Machine-learning estimates, not calculations

ML-predicted r²SCAN+rVV10 gives silver(111) on a hafnium disilicide (101) substrate (remark: this method has passed no lab check, and failed one on pairs that react) a W_sep of 2.05 J/m2. ML-predicted r²SCAN+rVV10 gives R-3m RbLuS2(0001) on I-42d ZnSnP2(110) a W_sep of 0.25 J/m2. ML-predicted r²SCAN+rVV10 predicts that P-62m Pt2Ge(10-10) on Im-3m V(110) has a W_sep of 5.03 J/m2. ML-predicted r²SCAN+rVV10 gives P21/m Ir4Si5(001) on P4/mmm TlAlF4(001) (remark: this method failed a lab check: work of separation) a W_sep of 0.42 J/m2. ML-predicted r²SCAN+rVV10 predicts that Ca2ZnN2(110) [I4/mmm] covered by strontium zinc oxide (101) [Pnma] has a W_sep of 0.95 J/m2. ML-predicted r²SCAN+rVV10 gives Pm-3m PrCd(111) on R-3c Al2O3(0001) (remark: this method failed a lab check: work of separation) a W_sep of 2 J/m2. ML-predicted r²SCAN+rVV10 predicts that alumina(0001) [R-3c] covered by tantalum(111) [Im-3m] (remark: this method failed a lab check: work of separation) has a W_sep of 3.43 J/m2. ML-predicted r²SCAN+rVV10 gives indium(I) iodide (001) [Cmcm] covered by niobium arsenide (101) [I41md] (remark: this method failed a lab check: work of separation) a W_sep of 1.03 J/m2.